A fitted model's guesses for known or invented materials

Within ML-DFT-r2SCAN, monoclinic Al4BaO7 (C2/c) is found to have an electronic permittivity by r2SCAN of 2.75.
Within ML-DFT-HSE06, orthorhombic CuLaSrTeSe2 (Cmcm) is found to have an electronic permittivity of 6.33.
Within ML-DFT-r2SCAN, Sm2ZrO5 (Pnma) is found to have an electronic permittivity of 4.37.
monoclinic FeSb2TeS3 (Cm) was studied in ML-r2SCAN and r2SCAN+rVV10, where its electronic permittivity equals 14.9.
Within ML-DFT-HSE06, triclinic C14H14O5 (P-1) is found to have an electronic permittivity of 2.81.
ZnGeSiO5 (Pnma) was studied in ML-r2SCAN+U and HSE06, where its electronic permittivity equals 2.93.
Within ML-DFT-HSE06, orthorhombic CNbO8Se2 (Cmce) is found to have an electronic permittivity of 3.62.
K4(OH)3Br (P21/m) was studied in ML-DFT-r2SCAN, where its electronic permittivity equals 2.30.